| Crystal | Space group | Method | Daylight through a 10 nm film [%] |
|---|---|---|---|
| W-Pt compound WPt3 | C2/m | ML-r²SCAN | 10.9 |